{"formula": "TbGd2Co19Si4Ge2", "sg": "P4mm, no. 99", "xc": "ML-r2SCAN, quasi-harmonic to first order", "mean linear thermal expansion coefficient at room temperature from r2SCAN [ppm/°C]": 11.1}
{"formula": "BaSr2Ge", "sg": "Cmcm, no. 63", "xc": "ML-r2SCAN", "orientation-averaged linear expansion coefficient α(300 K) [ppm/°C]": 17.9}
{"formula": "wurtzite-stannite Cu2MgSiSe4", "xc": "ML-r2SCAN", "orientation-averaged linear expansion coefficient α(300 K) [ppm/°C]": 9.9}
{"formula": "ThZrMo2W2C6", "sg": "I41/amd", "xc": "ML-r2SCAN, quasi-harmonic to first order", "mean linear thermal expansion coefficient at room temperature from r2SCAN [ppm/°C]": 5.7}
{"formula": "Ga2MnO5(OH)", "sg": "Pmn21", "xc": "ML-r2SCAN, quasi-harmonic to first order", "mean linear thermal expansion coefficient at room temperature from r2SCAN [ppm/°C]": 7.9}
{"formula": "Lu2PdSi3", "sg": "C2221", "xc": "ML-r2SCAN, quasi-harmonic to first order", "mean linear thermal expansion coefficient at room temperature from r2SCAN [ppm/°C]": 10.2}
{"formula": "MgWN2", "sg": "R3m", "xc": "ML-r2SCAN, quasi-harmonic to first order", "mean linear thermal expansion coefficient at room temperature from r2SCAN [ppm/°C]": 5.1}
{"formula": "Mg8Pt2Cu", "sg": "Immm", "xc": "ML-r2SCAN, quasi-harmonic to first order", "mean linear thermal expansion coefficient at room temperature from r2SCAN [ppm/°C]": 16.0}
{"formula": "Ni4S", "sg": "P-42_1c, no. 114", "xc": "ML-r2SCAN", "orientation-averaged linear expansion coefficient α(300 K) [ppm/°C]": 13.9}
{"formula": "KTi2P3", "sg": "Cmcm, no. 63", "xc": "ML-r2SCAN, quasi-harmonic to first order", "mean linear thermal expansion coefficient at room temperature from r2SCAN [ppm/°C]": 14.1}
{"formula": "RhGa2", "sg": "Cmcm, no. 63", "xc": "ML-r2SCAN, quasi-harmonic to first order", "mean linear thermal expansion coefficient at room temperature from r2SCAN [ppm/°C]": 12.1}
{"formula": "AuN2", "sg": "Fm-3m, no. 225", "xc": "ML-r2SCAN", "orientation-averaged linear expansion coefficient α(300 K) [ppm/°C]": 13.8}
{"formula": "SrCeMnCrO6", "sg": "P21", "xc": "ML-r2SCAN, quasi-harmonic to first order", "mean linear thermal expansion coefficient at room temperature from r2SCAN [ppm/°C]": 8.7}
{"formula": "AgSc2AsTe2", "sg": "R-3m, no. 166", "xc": "ML-r2SCAN+rVV10, quasi-harmonic to first order", "mean linear thermal expansion coefficient at room temperature from r2SCAN [ppm/°C]": 15.8}
{"formula": "Hf18Nb4N17", "sg": "I-4m2, no. 119", "xc": "ML-r2SCAN, quasi-harmonic to first order", "mean linear thermal expansion coefficient at room temperature from r2SCAN [ppm/°C]": 6.1}
{"formula": "KBaHgSb", "sg": "P4/nmm, no. 129", "xc": "ML-r2SCAN, quasi-harmonic to first order", "mean linear thermal expansion coefficient at room temperature from r2SCAN [ppm/°C]": 26.2}